# Neural-network predictions for materials that may not exist

* zirconium platinum oxide (Zr2PtO6) (P-31m), (11-22) facet: ML-r²SCAN+rVV10 surface energy per unit area 1.63 J/m²
* ScNiRhGa intermetallic (P2), (101) facet: ML-r2SCAN surface energy per unit area 1.66 J/m²
* Ca2Sr(BO3)2 (010) surface (C2/m): ML-r2SCAN surface energy per unit area 0.81 J/m²
* BaSbO(AlO3) (Pnma), (100) facet: ML-r²SCAN+rVV10 surface energy per unit area 0.69 J/m²